| formula | theory | remark | ρ [g cm⁻³] |
|---|---|---|---|
| amorphous titanium germanium tantalum oxide (Ti0.84Ge0.12Ta0.04O2.02) | ML-r²SCAN+rVV10 | a learned potential made the glass | 4.17 |
| amorphous silicon lanthanum oxide (Si0.76La0.24O1.88) | ML-r²SCAN+rVV10 | a learned potential made the glass | 3.40 |
| amorphous zirconium hafnium aluminum barium oxide (Zr0.7Hf0.11Al0.11Ba0.08O1.865) | ML-r²SCAN+rVV10 | a learned potential made the glass | 5.69 |
| amorphous Sb66Ge15S19 | ML-r²SCAN+rVV10 | a learned potential made the glass | 5.47 |
| amorphous TiLiON (34.8 at.% Ti, 8.2 at.% Li, 23.4 at.% O and 33.6 at.% N) | ML-r²SCAN+rVV10 | a learned potential made the glass | 3.98 |
| amorphous SiBON (30.5 at.% Si, 11.3 at.% B, 18.6 at.% O and 39.6 at.% N) | ML-r²SCAN+rVV10 | a learned potential made the glass | 2.67 |
| amorphous Ti-B-Hf (25 at.% B and 6 at.% Hf, balance Ti) | ML-r²SCAN | a learned potential made the glass | 5.29 |
| amorphous Fe84Si11P5 | ML-r²SCAN | a learned potential made the glass | 7.17 |
| amorphous Se-P (7 at.% P, balance Se) | ML-r²SCAN+rVV10 | a learned potential made the glass | 4.07 |
| amorphous Ge-Te-Se (37 at.% Te and 17 at.% Se, balance Ge) | ML-r²SCAN+rVV10 | a learned potential made the glass | 5.27 |
| amorphous Te53Ti30Zr17 oxide | ML-r²SCAN+rVV10 | a learned potential made the glass | 5.02 |
| amorphous titanium silicon niobium oxide (Ti0.5Si0.27Nb0.23O2.115) | ML-r²SCAN+rVV10 | a learned potential made the glass | 3.53 |
| amorphous Ni62Zr38 oxynitride with 50% N | ML-r²SCAN+rVV10 | a learned potential made the glass | 5.82 |
| amorphous Se-Ge-P-S (34 at.% Ge, 10 at.% P and 5 at.% S, balance Se) | ML-r²SCAN+rVV10 | a learned potential made the glass | 4.15 |
| amorphous SiAlLaON (16.2 at.% Si, 13.8 at.% Al, 10.5 at.% La, 40.4 at.% O and 19 at.% N) | ML-r²SCAN+rVV10 | a learned potential made the glass | 4.06 |
| amorphous Se-Si-Ca (32 at.% Si and 29 at.% Ca, balance Se) | ML-r²SCAN+rVV10 | a learned potential made the glass | 3.29 |
| amorphous zirconium titanium niobium oxide (Zr0.41Ti0.39Nb0.2O2.1) | ML-r²SCAN+rVV10 | a learned potential made the glass | 4.77 |
| amorphous Ge-Te-Si-Al (31 at.% Te, 26 at.% Si and 6 at.% Al, balance Ge) | ML-r²SCAN+rVV10 | a learned potential made the glass | 4.67 |
| amorphous Ge12S47Se41 | ML-r²SCAN+rVV10 | a learned potential made the glass | 3.19 |
| amorphous SiLaON (25.3 at.% Si, 11.9 at.% La, 51.5 at.% O and 11.3 at.% N) | ML-r²SCAN+rVV10 | a learned potential made the glass | 4.02 |
| amorphous zinc silicon magnesium oxide (Zn0.37Si0.37Mg0.26O1.37) | ML-r²SCAN+rVV10 | a learned potential made the glass | 3.58 |
| amorphous Hf90Zr10 oxynitride with 50% N | ML-r²SCAN+rVV10 | a learned potential made the glass | 9.68 |
| amorphous Mo-Nb-Hf (23 at.% Nb and 21 at.% Hf, balance Mo) | ML-r²SCAN | a learned potential made the glass | 10.52 |
| amorphous Zr52Y31Fe17 oxide | ML-r²SCAN+rVV10 | a learned potential made the glass | 5.38 |
| amorphous Hf44Si32Lu17Al7 oxide | ML-r²SCAN+rVV10 | a learned potential made the glass | 6.68 |
| amorphous titanium bismuth oxide (Ti0.66Bi0.34O1.83) | ML-r²SCAN+rVV10 | a learned potential made the glass | 5.94 |
| amorphous La81Hf11Zr8 oxide | ML-r²SCAN+rVV10 | a learned potential made the glass | 6.51 |
| amorphous S-Sb-Si (6 at.% Sb and 5 at.% Si, balance S) | ML-r²SCAN+rVV10 | a learned potential made the glass | 2.25 |
| amorphous Hf75Si13Lu7Ta5 oxide | ML-r²SCAN+rVV10 | a learned potential made the glass | 8.46 |
| amorphous hafnium zirconium tantalum silicon oxide (Hf0.4Zr0.28Ta0.19Si0.13O2.095) | ML-r²SCAN+rVV10 | a learned potential made the glass | 7.11 |
| amorphous Sb34Se45S21 | ML-r²SCAN+rVV10 | a learned potential made the glass | 4.77 |
| amorphous niobium titanium hafnium oxide (Nb0.54Ti0.28Hf0.18O2.27) | ML-r²SCAN+rVV10 | a learned potential made the glass | 5.08 |